Estimates from a network trained on simulations for known or invented materials:

Q: What does ML-HSE06 with spin–orbit coupling give for In0.5Al0.5P/AlAs0.8125Sb0.1875 on InP(110) (remark: this method failed a lab check)?
A: The electron barrier from the first layer into the second is 0.2 eV.

Task: estimate the ML-r²SCAN result for ScTi6Ge4 [R-3m].
Answer: plasma frequency 2.5 eV

Task: estimate the ML-r²SCAN result for Mn$_{3}$Nb$_{2}$Ir$_{15}$ [P4/mmm].
Answer: bulk modulus 306 GPa

Q: What does ML-r2SCAN+U and HSE06 give for CsNiNbO$_{2}$F$_{4}$ [P2$_{1}$]?
A: The electronic permittivity is 2.8.

Task: estimate the ML-r²SCAN result for Ag$_{3}$IrF$_{8}$ [Imm2].
Answer: shear modulus 9 GPa

Task: estimate the ML-GGA-PBEsol result for a (111) slab of HfAl$_{2}$Nb$_{3}$ [Cmmm].
Answer: work function 4.0 eV

Task: estimate the ML-r²SCAN result for the (010) surface of GaRuO4 [P2/c].
Answer: ionization energy 6.6 eV

Q: What does ML-HSE06 give for In$_{2}$O$_{2}$(C$_{4}$O$_{4}$) [C2/m]?
A: The estimated band gap is 3.4 eV.

Q: What does ML-r2SCAN+rVV10 and HSE06 give for Na5WSbSe8 [Pnc2]?
A: The electronic permittivity is 5.0.

Task: estimate the ML-r²SCAN result for Au$_{8}$ZnAl$_{2}$ [C2/m].
Answer: plasma frequency 6.4 eV

Q: What does ML-r2SCAN+rVV10 give for amorphous Si$_{39}$Te$_{32}$Se$_{29}$ (at.%) (remark: a learned potential made the glass)?
A: The Young's modulus is 19 GPa.

Q: What does ML-r2SCAN+rVV10 give for amorphous Sn$_{12}$Si$_{25}$Te$_{63}$ (at.%) (remark: a learned potential made the glass)?
A: The density is 4.8 g/cm³.

Q: What does ML-r²SCAN give for Sc$_{4}$Ir$_{3}$Ga [P4/mmm]?
A: The phonon-limited resistivity at 300 K is 13 μΩ cm.

Task: estimate the ML-r2SCAN+rVV10 with HSE06 band edges result for P63/mmc WB2(0001) on P42/mnm TiO2(110) (remark: this method failed a lab check).
Answer: electron barrier 0.4 eV

Task: estimate the ML-HSE06 result for a (001) slab of CrCl$_{2}$ (chromium dichloride) [C2/m] (from the bulk band edges).
Answer: ionization energy 6.8 eV

Task: estimate the ML-HSE06 with spin–orbit coupling result for the junction between In$_{0.1875}$Ga$_{0.8125}$As$_{0.0625}$Sb$_{0.9375}$ and Al$_{0.6875}$In$_{0.3125}$As, pseudomorphic on GaSb(001) (remark: this method failed a lab check).
Answer: hole barrier from the first layer into the second 0.7 eV